Rough figures, taken from calculations and perturbed at random

crystal & symmetry & system & functional & remark & result \\
\hline
α-quartz silica & - & defect pair of a boron-on-silicon substitution and a fluorine-on-oxygen substitution (BSi–FO) & approximate HSE & - & association energy for $\mathrm{B_{Si}}^{-1}$ + $\mathrm{F_{O}}^{+1}$ -> ($\mathrm{B_{Si}}$-$\mathrm{F_{O}}$)$^{0}$ (positive = bound) 3.21 eV \\
diamond-cubic Ge & Fd-3m & In on Ge's site next to Si on Ge's site & approximate HSE & - & association energy for neutral defects (positive = bound) 0.39 eV \\
wurtzite gallium nitride & - & defect pair of a calcium-on-gallium substitution and a manganese-on-gallium substitution (CaGa–MnGa) & approximate HSE & - & association energy for $\mathrm{Ca_{Ga}}^{-1}$ + $\mathrm{Mn_{Ga}}^{0}$ -> ($\mathrm{Ca_{Ga}}$-$\mathrm{Mn_{Ga}}$)$^{-1}$ (positive = bound) 0.31 eV \\
fluorite-type calcium fluoride & - & migration of the germanium interstitial, q = +2 & approximate r²SCAN & r2SCAN's barrier changed by -0.34 eV from the smaller supercell to the larger, so it may not be converged in the cell's size & migration barrier in all three dimensions 1.58 eV \\
magnesium oxide & Fm-3m & defect pair of a sodium-on-magnesium substitution and a titanium-on-magnesium substitution (NaMg–TiMg) & approximate HSE & - & (+1/0) defect level below the bottom of the conduction band 3.3 eV \\
4H-SiC & P63mc & Mg on Si's site next to Si on C's site & approximate HSE & Mg_Si–Si_C(+4) may not be converged & (+4/+3) defect level above the top of the valence band 0.51 eV \\
ordered Hf$_{0.5}$Zr$_{0.5}$O$_{2}$ & Pc & defect pair of a lanthanum-on-zirconium substitution and an yttrium-on-hafnium substitution (LaZr–YHf), chemically ordered alloy & approximate HSE & - & association energy for $\mathrm{La_{Zr}}^{-1}$ + $\mathrm{Y_{Hf}}^{-1}$ -> ($\mathrm{La_{Zr}}$-$\mathrm{Y_{Hf}}$)$^{-2}$ (positive = bound) 0.32 eV \\
β-silicon nitride & P6$_{3}$/m & defect pair of a carbon-on-nitrogen substitution and a magnesium-on-silicon substitution (CN–MgSi) & approximate HSE & C_N–Mg_Si can rearrange into a lower defect & (0/-1) defect level above the top of the valence band 1.65 eV \\
2H-molybdenum disulfide & - & defect pair of a nitrogen-on-sulfur substitution and a tantalum-on-molybdenum substitution (NS–TaMo) & approximate HSE & - & association energy for neutral defects (positive = bound) 0.54 eV \\
monoclinic hafnium oxide & - & defect pair of a nitrogen-on-oxygen substitution and a sulfur-on-oxygen substitution (NO–SO) & approximate HSE & N_O–S_O(+7) has rearranged away from the named sites; N_O–S_O(+7) may not be converged; the host may rearrange around N_O(+3); a level of N_O–S_O may be missing & association energy for $\mathrm{N_{O}}^{+3}$ + $\mathrm{S_{O}}^{+4}$ -> ($\mathrm{N_{O}}$-$\mathrm{S_{O}}$)$^{+7}$ (positive = bound) 1.55 eV \\
hexagonal boron nitride & - & defect pair of a beryllium-on-boron substitution and a carbon-on-nitrogen substitution (BeB–CN) & approximate HSE & - & association energy for $\mathrm{Be_{B}}^{0}$ + $\mathrm{C_{N}}^{0}$ -> ($\mathrm{Be_{B}}$-$\mathrm{C_{N}}$)$^{0}$ (positive = bound) 0.86 eV \\
rutile tin dioxide & - & migration of the beryllium interstitial, q = +2 & approximate r²SCAN & - & migration energy barrier along the [0 0 1] direction 0.65 eV \\